Surrogate-model predictions

## P-3m1 Ge2Sb2Te5(0001) on F-43m ZnS(110)
surrogate r2SCAN+rVV10 results
ideal work of separation (W_sep): 0.3 J/m^2

## Ce(001) bonded to YPO4(100)
surrogate r2SCAN+rVV10 results
remark: this method failed a lab check: a work of adhesion's change between two substrates
separation work: 1.2 J/m^2

## Pm-3m NbIr3(111)/Im-3m Ta(111) junction
surrogate r2SCAN+rVV10 results
ideal work of separation (W_sep): 4.9 J/m^2

## Pmmm KAuO2(010)/Fd-3m CoCr2O4(100) junction
surrogate r2SCAN+rVV10 results
ideal work of separation (W_sep): 1 J/m^2

## Fd-3m ZrW2(110) on C2/c Y2MoO6(010)
surrogate r2SCAN+rVV10 results
remark: this method failed a lab check: work of separation
ideal work of separation (W_sep): 2.9 J/m^2

## Pb(111) bonded to VC(110)
surrogate r2SCAN+rVV10 results
remark: this method has passed no lab check, and failed one on pairs that react
separation work: 2 J/m^2

## I41/a SrZnF4(112)/Fm-3m Na2O(111) junction
surrogate r2SCAN+rVV10 results
ideal work of separation (W_sep): 0.6 J/m^2

## Pb(111) on Al-ended Ti3AlC2(0001) (312 MAX structure)
surrogate r2SCAN+rVV10 results
remark: this method has passed no lab check, and failed one on pairs that react
separation work: 1.3 J/m^2

## Fm-3m CaO(100)/Pbcn Rh2S3(100) junction
surrogate r2SCAN+rVV10 results
ideal work of separation (W_sep): 0.7 J/m^2

## Cmcm VB(111)/I4/mcm Co2B(211) junction
surrogate r2SCAN+rVV10 results
ideal work of separation (W_sep): 5.5 J/m^2

## P4/mbm Nb3B2(110) on I-42d CuPN2(101)
surrogate r2SCAN+rVV10 results
remark: this method failed a lab check: work of separation
ideal work of separation (W_sep): 3.6 J/m^2

## P213 PdGa(110)/P21/c Ba3As14(010) junction
surrogate r2SCAN+rVV10 results
remark: this method failed a lab check: work of separation
ideal work of separation (W_sep): 1.1 J/m^2